A fitted model's guesses for known or invented materials (not calculations).

With ML-r2SCAN, we obtain for PaYBa₄O₈(1 1 1) surface (Cmmm, orthorhombic) a surface energy of 0.80 J/m2. With ML-r2SCAN, we obtain for BaAlO₄(1 0 3) surface (I4mm, tetragonal) a surface energy of 0.56 J/m2. With ML-r2SCAN, we obtain for SnMg₃Ti₂(10-13) surface (P6₃/mmc, hexagonal) a surface energy of 1.04 J/m2. With ML-r²SCAN+rVV10, we obtain for GaTl₃Te₄(2 1 1) surface (I-42m, tetragonal) a surface energy of 0.33 J/m2. With ML-r²SCAN+rVV10, we obtain for AgYTe₂(11-20) surface (P3m1, trigonal) a surface energy of 0.52 J/m2. Calculations on the (001) surface of MnPdTe3 (Pm) with ML-r2SCAN yield a surface energy of 0.15 J/m2. With ML-r2SCAN, we obtain for Ti₂SrCaO₆(2 1 2) surface (P4/mmm, tetragonal) a surface energy of 1.25 J/m2. With ML-r2SCAN, we obtain for BiInO₃(01-12) surface (R-3, rhombohedral) a surface energy of 0.53 J/m2. With ML-r2SCAN, we obtain for the (10-10) surface of Sc3GaO (P63/mmc) a surface energy of 1.26 J/m2. Calculations on B2 PtZr(1 1 0) surface with ML-r2SCAN yield a surface energy of 1.27 J/m2. With ML-r²SCAN+rVV10, we obtain for InMgBa(2 1 0) surface (P4/nmm, tetragonal) a surface energy of 0.65 J/m2. Calculations on PrNaGeTeS₂(01-13) surface (P3m1, trigonal) with ML-r²SCAN+rVV10 yield a surface energy of 0.53 J/m2.